ML-RPBE predicts that the (0001) surface of Ca1 N4 Ti3 in P63/mmc has an energy of oxygen adsorption with the revised Perdew–Burke–Ernzerhof (RPBE) functional of -1.24 eV.
ML-r2SCAN gives the (001) surface of cadmium selenate in I41/amd a surface formation energy of 0.45 J m-2.
ML-r2SCAN predicts that amorphous SiO2/HfO2 with an oxide layer of 50% Cs and 50% Tl (remark: a learned potential made the glass; this method failed a lab check; the HfO2 is largely crystalline) has a threshold-voltage change (ΔVTH) of -1.722 V.
ML-r2SCAN gives a single In ↔ Sn site swap in In3 Pt1 Sn2 Tb3 in P-62m (charge: 0) a total energy change on exchanging the positions of two nearby atoms of 0.34 eV.
ML-r²SCAN with hybrid band edges predicts that amorphous Al0.8Ta0.2O1.7 on GaN (remark: a learned potential made the glass; this method failed a lab check) has an electron tunneling barrier of 2.39 eV.
ML-HSE06 predicts that Ba21 Mn9 O9 Ru1 in Cmc21 has a predicted band gap of 0.00 eV.
ML-r²SCAN with HSE06's shift predicts that melt-quenched amorphous silicon lutetium oxynitride (Lu/(Si+Lu) = 0.11, N/(N+O) = 0.5) (remark: a learned potential made the glass; this method failed a lab check) has a predicted Eg (Tauc) of 4.88 eV.
ML-r²SCAN+rVV10 with HSE06 band edges predicts that a Cu(001)/fluorite-type CaF2(110) stack has an Ec − EF at the interface of 4.24 eV.
ML-r²SCAN+rVV10 predicts that Al2SnS4 in Pnna has a bulk modulus B of 32.2 GPa.
ML-r²SCAN on a learned potential's paths gives v_Ge migration in Ge2 Zn1 in P6/mmm (path: the easiest) a migration barrier of 0.29 eV.
ML-r2SCAN predicts that As3 O12 Sc1 Si2 in R-3c has a static dielectric constant ε0 of 6.7.
ML-HSE06 gives the (011) surface of pentahydroborite (CaB2O(OH)6·2H2O) (from the bulk band edges) a valence band maximum below the vacuum level of 7.40 eV.
ML-r2SCAN predicts that Bi3 Li2 Na1 S2 Te4 in P21 has an effective hole mass of 0.56 m₀.
ML-HSE06 gives V on Sb's site in NaSiSbN2O9 in Cc (remark: further charges may be stable) a transition level ε(+/0) measured from the VBM of 1.43 eV.
ML-r²SCAN+rVV10 predicts that Co16 Tc4 V7 in Fm-3m has a predicted band gap of 0.00 eV.
ML-r2SCAN gives melt-quenched amorphous Zn0.4Al0.28Sn0.21Zr0.11O1.46 (remark: a learned potential made the glass) a dielectric constant κ (static) of 13.5.
ML-HSE06 predicts that Mg_In in Al3 As4 In1 in P-43m (remark: further charges may be stable) has a transition level ε(0/−) measured from the VBM of 0.08 eV.
ML-r²SCAN+rVV10 gives C3H8NO6PZn in P21/c a me* of 3.4 m₀.
ML-r²SCAN+rVV10 predicts that a cubic Pd(111)/cubic BaSnO3(100) junction, fit 2 (remark: this method failed a lab check) has a work of separation per unit area of 1.78 J m-2.
ML-r2SCAN predicts that trirutile-type manganese(II) antimonate (remark: without LO-TO splitting) has a maximum zone-center phonon frequency (no LO-TO splitting) of 760 cm-1.
ML-r²SCAN with HSE06 band edges gives Al_Si in delta-strontium metasilicate (remark: further charges may be stable) a transition level ε(0/−) measured from the VBM of 1.34 eV.
ML-r²SCAN+rVV10 on a learned potential's paths gives Mg_i diffusion in Cd1 Mg3 Te4 in P-43m (ion charge: 2, path: the easiest) a migration barrier of 0.74 eV.
ML-r2SCAN gives Ni3 Pt1 in I4/mmm an orientation-averaged linear expansion coefficient α(300 K) of 11.3 ×10⁻⁶ K⁻¹.
ML-r²SCAN+rVV10 predicts that B2 Cl8 Na1 Tl1 in R-3 has an E_form of -1.40 eV atom⁻¹.
ML-r2SCAN predicts that C1 Ga5 Nb3 in P3m1 has a shear modulus μ of 78 GPa.
ML-HSE06 + spin-orbit coupling predicts that In0.625Ga0.375As/Zn0.1875Cd0.8125S0.625Te0.375 on a (001) InP substrate (remark: this method failed a lab check) has a valence band offset of In0.625Ga0.375As with respect to Zn0.1875Cd0.8125S0.625Te0.375 of 0.40 eV.
ML-r²SCAN+rVV10 gives a hexagonal Ti(0001)/triclinic HfZrO4(101) [baddeleyite (-101)] junction (remark: this method failed a lab check) a work of separation per unit area of 2.65 J m-2.
ML-r²SCAN+D4 predicts that As1 B4 Ga1 S3 Ta11 in P3m1 has a predicted band gap of 0.00 eV.
ML-r²SCAN+rVV10 gives Cs2 I2 K1 Na1 O2 Rb2 in C2/c a me* of 0.38 m₀.
ML-r2SCAN predicts that the (100) surface of FeMn in Fd-3m has a WF of 3.74 eV.
ML-r2SCAN gives the (01-12) surface of SrBeO2 in R-3c a valence band maximum below the vacuum level of 4.34 eV.
ML-HSE06 predicts that Rb1 S4 Ti1 V1 in Cm has an optical permittivity ε_opt of 7.89.